Estimated by a model fitted to DFT

diamond-cubic Ge, one Na atom in an interstitial position and As at a site normally held by Ge on neighbouring sites / estimated HSE06 / complex binding energy with E_F at mid-gap: -0.32 eV
hexagonal La2O3, nearest-neighbor pair of interstitial O and a Ni atom at an interstitial site / estimated HSE06 / binding energy (Fermi level at mid-gap): 0.77 eV
beta-Si3N4, 1NN complex of Mg substituting for Si with P at a site normally held by N / ML-predicted HSE06 / binding energy, neutral complex from neutral partners: 2.85 eV
sapphire (Al2O3), N on the O sublattice in the first coordination shell of one Sb atom in place of a host Al atom / surrogate HSE06 / energy released by the reaction N_O(-1) + Sb_Al(0) → N_O–Sb_Al(-1): 0.57 eV
3C-SiC, Co interstitial paired with Au at a site normally held by C at nearest-neighbour distance / surrogate HSE06 / defect-pair binding energy for Au_C(-2) + Co_i(+1) → Au_C–Co_i(-1): 2.17 eV
β-Ga2O3, Nb_Ga substitutional defect in the first coordination shell of C occupying one O site / ML-estimated HSE06 / binding energy, neutral complex from neutral partners: 1.51 eV
baddeleyite-type HfO2, nearest-neighbor pair of a Fe atom at an interstitial site and Mg on the Hf site / ML-predicted HSE06 / binding energy for Mg_Hf(-2) + Fe_i(+3) → Mg_Hf–Fe_i(+1): 2.58 eV
In0.5Ga0.5As, with In and Ga in alternate (001) planes (the real alloy is mostly random), Cu on Ga's site next to a vacancy of In / ML-HSE06 / complex binding energy with E_F at the conduction band's bottom: -0.25 eV
wurtzite GaN (P63mc), V_N defect as a nearest neighbour of the Ni_i defect / ML-estimated HSE06 / Fermi-level-dependent binding energy at the conduction band's bottom: 1.69 eV
alpha-SnO (P4/nmm), F_O-Zr_Sn pair / estimated HSE06 / binding energy for F_O(+1) + Zr_Sn(0) → F_O–Zr_Sn(+1): 0.01 eV
zinc-blende BAs, vacancy of As next to interstitial Cl / ML-HSE06 / fixed-charge binding energy (q = +1): 3.06 eV
Cu2O (Pn-3m), complex of substitutional F on the O site and substitutional Al on the Cu site at nearest-neighbour separation / ML-HSE06 / complex binding energy for total charge +1: 1.31 eV
α-quartz SiO2, Zr substituting for Si beside Ga at an O site / ML-estimated HSE06 / pair binding energy for a Fermi level at the conduction band's bottom: 0.07 eV
zinc-blende GaAs, V_Ga vacancy beside a fluorine atom occupying an arsenic site / ML-estimated HSE06 / association energy for F_As(+2) + v_Ga(-2) → F_As–v_Ga(0): 2.52 eV
tungstenite (WS2) (P63/mmc), Mg at a site normally held by W adjacent to Nb at a site normally held by W / estimated HSE06 / binding energy in the neutral charge state: 0.37 eV
wurtzite ZnO, first-neighbour pair formed by Cl occupying one O site and one O atom in an interstitial position / ML-estimated HSE06 / binding energy (positive if they attract) (Fermi level at mid-gap): -0.12 eV